According to ML-HSE06 with spin-orbit coupling where it matters, averaged at 300 K, over all directions, Sc3Al4InN8 [Cmmm] has an average effective mass of holes with the HSE06 hybrid functional of 0.72 m_e.